Provenance: each value below was estimated by a machine-learned model emulating the named method, and none was calculated or measured. Some random noise has been added.

The surrogate HSE06 result for the binding energy (neutral pair from neutral constituents, energy released on pairing) of the ruthenium–sulfur complex (Ru$_{i}$–S$_{O}$) in orthorhombic Si$_2$N$_2$O (Cmc2$_1$) is 0.7 eV.
We consider Sb at the O position next to the S interstitial (Sb(O)–S(i)) in tetragonal germanium(IV) oxide, for which the surrogate HSE06 binding energy of the complex (neutral defects, > 0 is attractive) is 1.5 eV.
The entry for the Ag–N complex (Ag_{Si}–N_{i}) in sinoite (N2OSi2) records the surrogate HSE06 complex binding energy for neutral defects (positive = bound) as 2.5 eV.
We report the surrogate r2SCAN+rVV10 film-substrate work of separation (including relaxation, with the impurity remaining on the surface where it is more stable) for Nb-terminated niobium diboride (0001) (aluminium diboride structure) coated with aluminum(111), with 6.9 Mg atoms per square nanometre at the boundary (remark: this method has passed no lab check, and failed one on pairs that react) as 2.6 J m-2.
With the surrogate r2SCAN functional, the energy of segregation (dopant at the optimal interface site minus dopant in the semiconductor) for one Ru atom in an interstitial position at the interface between pentavanadium trisilicide and SiGe(001) (remark: an idealized interface) works out to -3.12 eV.
Note that the surrogate HSE06 binding energy of the complex (neutral defects, positive means attraction) for Au on Ca's site next to interstitial Cl in CaF2 (Fm-3m) is 3.0 eV.
[surrogate r2SCAN] The interface segregation energy (lowest-energy interface site minus semiconductor bulk site) for an interstitial Ru atom at an interface site in the Nb3Au2/SiGe(110) stack (remark: an idealized interface) is -2.3 eV.
Surrogate HSE06 puts the binding energy E_b (neutral defects, isolated defects minus complex) for Re on Ga's site next to interstitial Ru in CuAu-I ordered InGaAs2 (P-4m2, an ordered alloy) at 1.5 eV.
Here the complex binding energy (isolated defects minus complex) for neutral defects for the cobalt–molybdenum complex (Co_i–Mo_i) in silicon-I is given by surrogate HSE06 as about 1.2 eV.
Applied to the Hf2Ga3/silicon(110) heterointerface hosting the Se_Si substitutional defect (remark: an idealized interface), surrogate r2SCAN gives the best-site segregation energy (interface minus semiconductor interior) as -3.3 eV.
Here the interfacial dopant segregation energy for Sb occupying one Ge site sitting between the trivanadium silicide (A15) film and the germanium(110) surface (remark: an idealized interface) is given by surrogate r2SCAN as -1.5 eV.
Property: total binding energy (neutral cluster relative to all its separate neutral parts, positive if bound); system: a cluster of three Sb and one P substituted next to a vacancy in diamond cubic silicon; surrogate HSE06 value: 6.4 eV.
For the binding energy (neutral pair from neutral constituents, positive means attraction) for a nearest-neighbor C_{O}–C_{Zn} pair in wurtzite ZnO (P6_3mc, No. 186), the surrogate HSE06 value is 3.7 eV.
